| crystal | symmetry | case | theory | remark | result |
|---|---|---|---|---|---|
| Ta4Ti6Nb2B4Mo | C2, monoclinic | - | ML-r2SCAN | - | shear modulus 95 GPa |
| Pa-3 PtAs2(100) on R-3m Ba2NF(0001) | - | - | ML-r2SCAN+rVV10 | this method failed a lab check | work of interfacial separation 0.96 J m⁻² |
| CrSbSe | P21/c, monoclinic | (112) facet, from the bulk band edges | ML-HSE06 | - | ionisation energy 5.08 eV |
| Ti2LiSe3Cl3 | P-31m, trigonal | - | ML-TASK | - | estimated energy gap 0.53 eV |
| MoNiFe2Sc2 | I4/mmm, tetragonal | (116) facet | ML-r2SCAN | - | surface energy per unit area 1.94 J m⁻² |
| Er2YRbK2O6 | P4mm, tetragonal | for T = 300 K | ML-r2SCAN | - | lattice thermal conductivity without isotope scattering 4.7 W m-1 K-1 |
| Pt24Cu12GaZn | R-3, rhombohedral | - | ML-r2SCAN | - | shear modulus 69 GPa |
| SrTe(100)/AlGaAs2(100) [zincblende (110)] interface | - | - | ML-r2SCAN+rVV10 with HSE06 band edges | - | valence-band offset (SrTe minus AlGaAs2) -0.19 eV |